Estimates for ideal, clean interfaces

ML-estimated r2SCAN+rVV10 predicts that cubic LuRh2 (110) covered by tetragonal CoPt (100) has a work of separation W_sep of 4.76 J/m^2.
ML-estimated r2SCAN+rVV10 gives tetragonal CaWO4 (101) covered by tetragonal Cr5B3 (112) (remark: this method failed a lab check: work of separation) a work of separation W_sep of 1.46 J/m^2.
ML-estimated r2SCAN+rVV10 predicts that P4/mbm Ta3B2(111) on Pmmn Cu3Ge(001) has a work of separation W_sep of 4.02 J/m^2.
ML-estimated r2SCAN+rVV10 gives I4/mmm SnF4(001) on P63mc ZnO(10-10) a work of separation W_sep of 0.34 J/m^2.
ML-estimated r2SCAN+rVV10 predicts that cubic ScRh3 (111) covered by cubic VIr3 (111) has a work of separation W_sep of 5.57 J/m^2.
ML-estimated r2SCAN+rVV10 predicts that tetragonal Ca4Bi2O (001) covered by cubic Pd13Te3 (100) (remark: this method failed a lab check: work of separation) has a work of separation W_sep of 1.79 J/m^2.
ML-estimated r2SCAN+rVV10 gives cubic PrPt2 (100) covered by orthorhombic VB (010) a work of separation W_sep of 3.87 J/m^2.
ML-estimated r2SCAN+rVV10 predicts that I4/mmm Hf3Te2(001) on Pm-3m BaSnO3(100) (remark: this method failed a lab check: work of separation) has a work of separation W_sep of 0.52 J/m^2.
ML-estimated r2SCAN+rVV10 gives Pm-3m AuZn(110) on R-3m Bi(0001) a work of separation W_sep of 0.89 J/m^2.
ML-estimated r2SCAN+rVV10 gives cubic Th3Sb4 (110) covered by cubic NdCd (110) (remark: this method failed a lab check: work of separation) a work of separation W_sep of 1.6 J/m^2.
ML-estimated r2SCAN+rVV10 predicts that a Mg (0001) coating on B-terminated aluminium diboride-structured ScB2 (0001) (remark: this method has passed no lab check, and failed one on pairs that react) has a work of separation W_sep of 4.07 J/m^2.
ML-estimated r2SCAN+rVV10 gives rhombohedral KLaTe2 (01-12) covered by hexagonal Tc (0001) (remark: this method failed a lab check: work of separation) a work of separation W_sep of 1.56 J/m^2.
ML-estimated r2SCAN+rVV10 gives tetragonal WB (001) covered by rhombohedral Ti8C5 (01-12) a work of separation W_sep of 4.64 J/m^2.
ML-estimated r2SCAN+rVV10 predicts that hexagonal Pd2Ge (10-10) covered by hexagonal ZrNi3 (10-10) has a work of separation W_sep of 3.55 J/m^2.
ML-estimated r2SCAN+rVV10 predicts that cubic VTc (100) covered by cubic RuAl (111) has a work of separation W_sep of 5.87 J/m^2.
ML-estimated r2SCAN+rVV10 gives tetragonal AgAlTe2 (101) covered by cubic HoRh (110) (remark: this method failed a lab check: work of separation) a work of separation W_sep of 1.64 J/m^2.
ML-estimated r2SCAN+rVV10 gives hexagonal Hf3Al3C5 (0001) covered by cubic NbIr3 (111) a work of separation W_sep of 4.49 J/m^2.
ML-estimated r2SCAN+rVV10 predicts that hexagonal InGaO3 (11-20) covered by cubic Cr (100) (remark: this method failed a lab check: work of separation) has a work of separation W_sep of 2.42 J/m^2.
ML-estimated r2SCAN+rVV10 gives orthorhombic ZnSiN2 (100) covered by tetragonal Co2B (101) (remark: this method failed a lab check: work of separation) a work of separation W_sep of 2.7 J/m^2.
ML-estimated r2SCAN+rVV10 predicts that orthorhombic PdSi (011) covered by hexagonal NbN (10-10) has a work of separation W_sep of 1.57 J/m^2.
ML-estimated r2SCAN+rVV10 gives Pm-3m YAg(111) on Pm-3m LaB6(111) a work of separation W_sep of 1.79 J/m^2.
ML-estimated r2SCAN+rVV10 gives an Au (001) coating on antifluorite-structured Na2O (110) (remark: this method failed a lab check: a work of adhesion's change between two substrates) a work of separation W_sep of 1.12 J/m^2.
ML-estimated r2SCAN+rVV10 gives rhombohedral SrCeN2 (10-14) covered by hexagonal TaB2 (0001) (remark: this method failed a lab check: work of separation) a work of separation W_sep of 2.12 J/m^2.
ML-estimated r2SCAN+rVV10 gives W (110) [Im-3m] covered by hexagonal Hf (10-10) a work of separation W_sep of 5.17 J/m^2.
ML-estimated r2SCAN+rVV10 predicts that tetragonal CuBS2 (101) covered by trigonal Rb2PtC2 (10-10) has a work of separation W_sep of 0.61 J/m^2.
ML-estimated r2SCAN+rVV10 gives cubic Li2O (111) covered by rhombohedral ZnGeO3 (0001) a work of separation W_sep of 1.18 J/m^2.
ML-estimated r2SCAN+rVV10 gives orthorhombic CaH2 (001) covered by cubic Ac (111) (remark: this method failed a lab check: work of separation) a work of separation W_sep of 1.04 J/m^2.
ML-estimated r2SCAN+rVV10 predicts that tetragonal Nb5Ge3 (110) covered by cubic HoHg (110) has a work of separation W_sep of 2.92 J/m^2.
ML-estimated r2SCAN+rVV10 predicts that tetragonal CaHCl (001) covered by hexagonal YbSi2 (11-21) (remark: this method failed a lab check: work of separation) has a work of separation W_sep of 0.38 J/m^2.
ML-estimated r2SCAN+rVV10 gives a RuAl (110) coating on Al2O3 (0001) (corundum type) (remark: this method failed a lab check: a work of adhesion's change between two substrates) a work of separation W_sep of 1.39 J/m^2.
ML-estimated r2SCAN+rVV10 predicts that hexagonal TaSi2 (10-10) covered by trigonal PtSe2 (0001) has a work of separation W_sep of 1.33 J/m^2.
ML-estimated r2SCAN+rVV10 predicts that monoclinic Y2SiO5 (11-1) covered by SnSe (100) [Pnma] has a work of separation W_sep of 0.69 J/m^2.